About these data: all values are estimated by a machine-learned model of the named method and are neither calculated nor measured. Some random noise has been added.

With the ML-estimated r2SCAN functional, the interfacial segregation energy for vanadium at an interstitial site at the boundary between Ge(001) and a film of amorphous SiO2 (remark: an idealized interface; a learned potential made the glass) works out to -2.7 eV.
Modelling W(110) on orthorhombic perovskite-type YAlO3(010) with 3.6 atoms of N per square nanometre where the two meet (remark: not checked against measurements) with ML-estimated r2SCAN, one finds that the impurity-modified work of separation is about 1.9 J/m2.
With the ML-estimated r2SCAN functional, the interface segregation energy (lowest-energy interface site minus semiconductor bulk site) for Ca5Ge3 on Si(110) with the W interstitial at the interface (remark: an idealized interface) works out to about -1.12 eV.
With ML-estimated r2SCAN+rVV10, the relaxed interfacial work of separation for an overlayer of Ag(111) on TaN-ended Ta2N(-12-11) (ε-Fe2N structure) with 2.9 atoms/nm² of S at the buried interface (remark: this method has passed no lab check, and failed one on pairs that react) is 1.1 J/m2.
As for a defect pair in bulk hexagonal BN with an interstitial Li atom next to the La_B substitutional defect (remark: all defects neutral), the binding energy with ML-estimated HSE06 comes out at 2.0 eV.
If you need the pair stabilization energy (energy saved by combining two neutral defects into a neutral complex) for one Sc atom in an interstitial position as a nearest neighbour of substitutional C on the O site in zircon, ZrSiO4, ML-estimated HSE06 gives 5.8 eV.
Note on Bi(0001) bonded to MnP-type PtSi(111) with a sheet density of 1.2e15 H atoms per cm² in between (remark: this method has passed no lab check, and failed one on pairs that react): separation energy per unit area (after relaxation, impurity kept on the side that minimizes the energy) with ML-estimated r2SCAN+rVV10 is 0.59 J/m2.
Based on ML-estimated HSE06, the neutral binding energy (referenced to the two isolated neutral defects, positive if pairing is favoured) for SiGe in which a vacant Ge site has captured interstitial Zn is estimated at about 4.15 eV.
Turning to the W(110)/α-cristobalite-type SiO2(111) interface with 9.5 atoms of F per square nanometre (remark: this method failed a lab check: a work of adhesion's change between two substrates), the ML-estimated r2SCAN+rVV10 relaxed separation energy per unit area amounts to 0.9 J/m2.
